Calculated results with some random noise added

Calculations on an O vacancy (V<sub>O</sub>) in baddeleyite (ZrO<sub>2</sub>) with approximate DFT-HSE06 yield a (+1/+2) CTL above the VBM of 3.53 eV.
With approximate DFT-HSE06, we obtain for Co migration by the interstitial mechanism in ZnS in F-43m (zinc-blende, charge +2, unpaired electrons: 3) a migration barrier for 3D diffusion of 0.5 eV.
Calculations on Sc on Si's site next to interstitial C in 4H-SiC in P63mc with approximate DFT-HSE06 yield a (0/+1) CTL above the VBM of 1.32 eV.
With approximate DFT-HSE06, we obtain for a vacancy of Ga next to a vacancy of Sb in zinc-blende GaSb in F-43m (remark: v_Sb can rearrange into a lower defect) an E<sub>bind</sub> for (V<sub>Ga</sub>-V<sub>Sb</sub>) (q = 0) formed from V<sub>Ga</sub> (q = -1) + V<sub>Sb</sub> (q = +1) (isolated defects minus complex) of 1.7 eV.
With approximate DFT-HSE06, we obtain for a H–F defect pair (H<sub>i</sub>–F<sub>O</sub>) in bixbyite Sc<sub>2</sub>O<sub>3</sub> an E<sub>bind</sub> for (F<sub>O</sub>-H<sub>i</sub>) (q = -1) formed from F<sub>O</sub> (q = 0) + H<sub>i</sub> (q = -1) (isolated defects minus complex) of 0.42 eV.
With approximate DFT-HSE06, we obtain for a B–B defect pair (B<sub>Si</sub>–B<sub>Si</sub>) in beta-Si<sub>3</sub>N<sub>4</sub> (remark: the host may rearrange around B_Si–B_Si(0)) a (-1/0) CTL above the VBM of 1.64 eV.
Calculations on a W–Mg defect pair (W<sub>Hf</sub>–Mg<sub>Hf</sub>) in ZrHfO<sub>4</sub> in #7 (long-range-ordered alloy) with approximate DFT-HSE06 yield an E<sub>bind</sub> for (Mg<sub>Hf</sub>-W<sub>Hf</sub>) (q = -1) formed from Mg<sub>Hf</sub> (q = -2) + W<sub>Hf</sub> (q = +1) (isolated defects minus complex) of 0.64 eV.
Calculations on a Sn–Mg defect pair (Sn<sub>Ga</sub>–Mg<sub>Ga</sub>) in β-Ga<sub>2</sub>O<sub>3</sub> with approximate DFT-HSE06 yield an E<sub>bind</sub> for neutral pair from neutral constituents (isolated defects minus complex) of 3.86 eV.
With approximate DFT-HSE06, we obtain for a vacancy–Re defect pair (V<sub>W</sub>–Re<sub>W</sub>) in 2H-WSe<sub>2</sub> (remark: the donor level of Re_W is probably too deep) an E<sub>bind</sub> for neutral pair from neutral constituents (isolated defects minus complex) of 1.29 eV.
Calculations on a Re–O defect pair (Re<sub>W</sub>–O<sub>S</sub>) in 2H-WS<sub>2</sub> with approximate DFT-HSE06 (remark: the donor level of Re_W is probably too deep) yield an E<sub>bind</sub> for E<sub>F</sub> at the CBM (isolated defects minus complex) of 0.07 eV.
With approximate DFT-r2SCAN, we obtain for Cr migration by the vacancy mechanism in TaC in Fm-3m (rock-salt, on Ta's site, paired with a vacancy of Ta) (remark: The lowest form has the vacancy as far from the guest as the definition allows, so they may repel, and be kept together only by the definition) a migration barrier for 3D diffusion of 4.88 eV.
Calculations on a Sc–F defect pair (Sc<sub>Ga</sub>–F<sub>N</sub>) in GaN with approximate DFT-HSE06 yield an E<sub>bind</sub> for (F<sub>N</sub>-Sc<sub>Ga</sub>) (q = 0) formed from F<sub>N</sub> (q = 0) + Sc<sub>Ga</sub> (q = 0) (isolated defects minus complex) of 0.77 eV.